Compound & Symmetry & System & Theory & Remark & Result \\
\hline
amorphous Sr–Si–Y–O–N (22 at.% Sr, 18.6 at.% Si, 1.7 at.% Y, 49.6 at.% O and 8.1 at.% N) & - & - & ML-r2SCAN & a learned potential made the glass & estimated Eg (with band tails) 3.27 eV \\
cadmium monosulfide (CdS) & P4_2/mnm, #136 & (100) surface & ML-r2SCAN & - & VBM depth below vacuum 6.36 eV \\
Fe(110)/Y2Si2O7(111) (thortveitite structure) & - & - & ML-r2SCAN+rVV10 & this method failed a lab check & work of separation 1.31 J/m^2 \\
Zn2Mg6Y & P4/mmm, #123 & - & ML-r2SCAN & - & bulk modulus K 48.9 GPa \\
Sn3Ni2Zn3MgO12 & P4_122, #91 & - & ML-r2SCAN & - & εs 9.6 \\
amorphous Si59Y34Mg7 oxide & - & - & ML-HSE06 & a learned potential made the glass & estimated Eg (with band tails) 5.75 eV \\
ScNiB & Cmcm & - & ML-r2SCAN & - & shear modulus 93 GPa \\
cubic TiW(110) [bcc (110)]/orthorhombic CsS(101) stack & - & - & ML-r2SCAN+rVV10 & this method failed a lab check & work of separation 2.18 J/m^2 \\
Hf2GaSi & P21/m & - & ML-r2SCAN & - & estimated energy band gap 0.00 eV \\
BeTiO3 & R-3c & (11-20) surface & ML-RPBE & - & hydrogen adsorption energy calculated with the RPBE functional 0.31 eV \\
AuCu2Sc(110) slab & Fm-3m, #225 & - & ML-r2SCAN & - & *H2O adsorption energy ΔE from r2SCAN -1.00 eV \\
MoMnBaO6 & P312, #149 & - & ML-HSE06 & - & estimated energy band gap 3.20 eV \\
CuAu(101)/Hf-ended SrHfO3(101) (orthorhombic perovskite structure) & - & - & ML-r2SCAN+rVV10 with HSE06 band edges & - & n-type Schottky barrier height 2.90 eV \\
PtRh4Sb2 & R-3m & (0001) surface & ML-RPBE & - & sulfur adsorption energy calculated with the RPBE functional -0.67 eV \\
KNb0.5Ta0.5O3/SrZrO3 heterojunction (substrate: SrZr0.25Sn0.75O3(001)) & - & - & an ML model of a dielectric-dependent hybrid with spin–orbit coupling & this method failed a lab check & Ev(KTa0.5Nb0.5O3) - Ev(SrZrO3) 0.54 eV \\
rhombohedral AlF3(01-12)/orthorhombic TiP2S6(100) stack & - & - & ML-r2SCAN+rVV10 & this method failed a lab check & work of separation 0.38 J/m^2 \\
Co2WNb5(02-21) slab & P3_121, #152 & - & ML-r2SCAN & - & surface energy γ 2.73 J/m^2 \\
CeN3O9 & P2_1/c, #14 & - & ML-r2SCAN & - & average electron effective mass 19.9 mₑ \\
GaMg2SbN4 & Pmn2_1, #31 & H interstitial defect (H_i), in the growth that favours it most & ML-r2SCAN with HSE06 band edges & further charges may be stable & energy of defect formation with the Fermi level at the gap centre 0.57 eV \\
Re(0001)/single-layer SnS2 contact & - & - & ML-r2SCAN+rVV10 with HSE06 band edges & this method failed a lab check & n-type Schottky barrier height 0.83 eV \\
SnZn15S16 & I-43m, #217 & - & ML-r2SCAN+rVV10 & - & estimated energy band gap 1.22 eV \\
CuScGe(301) slab & Pnma, #62 & - & ML-RPBE & - & oxygen adsorption energy calculated with the RPBE functional -1.84 eV \\
amorphous Si–Sr–O–N (28.7 at.% Si, 9.6 at.% Sr, 51.2 at.% O and 10.5 at.% N) & - & - & an ML model of a learned potential & - & density 3.01 g/cm3 \\
Mn9Mg2Li3Si6Te22 & P1, #1 & - & ML-r2SCAN+rVV10 & - & E_form -0.45 eV atom⁻¹ \\
Pt7SrBa2B2 & R-3m, #166 & - & ML-r2SCAN & - & estimated energy band gap 0.00 eV \\
CaNb6Si4B2 & Pm & - & ML-r2SCAN & - & bulk resistivity at room temperature 45.7 μΩ cm \\
Ca3Dy3Bi5Au & Pmmm & - & ML-r2SCAN+rVV10 & 4f levels left out & estimated energy band gap 0.00 eV \\
Al11Sb7Te6 & Cc, #9 & - & ML-G0W0 with spin-orbit coupling & - & estimated energy band gap 1.91 eV \\
Zr3La2TeO12 & C2/c, #15 & - & ML-r2SCAN+U & - & shear modulus 59 GPa \\
La3AuGeSe7 & P63 & - & ML-HSE06 & - & estimated energy band gap 2.12 eV \\
V3Sn on GaN(000-1) & - & - & ML-r2SCAN with HSE06 band edges & this method failed a lab check & n-type Schottky barrier height 0.83 eV \\
Sb(0001)/single-layer α-In2Se3 (tetrahedral In down) contact & - & - & ML-r2SCAN+rVV10 & - & unrelaxed work of separation W_sep 0.22 J/m^2 \\